Estimated by a model fitted to DFT

When yellow TlI (001)/orthorhombic antiperovskite Ca3AsN (100) is calculated with estimated r2SCAN+rVV10, the work of separation is 1.03 J/m².
We ran estimated r2SCAN+rVV10 on orthorhombic LaOS (110)/tetragonal KN3 (100) and found that its work of separation is 0.74 J/m².